Task: estimate the ML-r2SCAN result for RhIr6Al [P4/mmm, no. 123].
Answer: atomization energy per atom with SOC 6.14 eV/atom

Q: What does ML-r²SCAN+rVV10 give for Ba4Se2AtBr [P2/m]?
A: The atomization energy per atom with SOC is 4.15 eV/atom.

Task: estimate the ML-r2SCAN result for Y5Sc4Fe4 [I4/m, no. 87].
Answer: atomization energy per atom with SOC 4.15 eV/atom

Task: estimate the ML-r²SCAN+rVV10 result for Ca2Ge2Bi [P4/mbm, no. 127].
Answer: atomization energy per atom with SOC 3.51 eV/atom

Q: What does ML-r2SCAN give for NiWO4 [P21/c, no. 14]?
A: The atomization energy per atom with SOC is 5.81 eV/atom.

Q: What does ML-r²SCAN+rVV10 give for TlAuF3 [C2/m, no. 12]?
A: The atomization energy per atom with SOC is 3.11 eV/atom.

Q: What does ML-r²SCAN+rVV10 give for Ni3Pd2W3SeF3 [P-3m1, no. 164]?
A: The atomization energy per atom with SOC is 5.21 eV/atom.

Q: What does ML-r2SCAN give for Pt3PdP5 [C2/c]?
A: The atomization energy per atom with SOC is 4.70 eV/atom.

Q: What does ML-r2SCAN give for Nb2MgPtSn2 [Pm, no. 6]?
A: The atomization energy per atom with SOC is 4.74 eV/atom.

Task: estimate the ML-r2SCAN result for Mg2YbTaO6 [C2/m, no. 12].
Answer: atomization energy per atom with SOC 6.19 eV/atom

Q: What does ML-r2SCAN give for TaNbGe4 [C2/m, no. 12]?
A: The atomization energy per atom with SOC is 5.09 eV/atom.

Q: What does ML-r2SCAN give for Pd4PtIn5 [P4/mmm, no. 123]?
A: The atomization energy per atom with SOC is 3.86 eV/atom.

Task: estimate the ML-r2SCAN result for Ti3Pd4Zn2 [P2/m, no. 10].
Answer: atomization energy per atom with SOC 4.27 eV/atom

Q: What does ML-r2SCAN give for MoGaSi [Fdd2]?
A: The atomization energy per atom with SOC is 4.66 eV/atom.

Q: What does ML-r2SCAN give for Ca2PtZn2 [C2/m, no. 12]?
A: The atomization energy per atom with SOC is 3.05 eV/atom.

Q: What does ML-r2SCAN give for Zn2PtGe [Fmmm, no. 69]?
A: The atomization energy per atom with SOC is 3.18 eV/atom.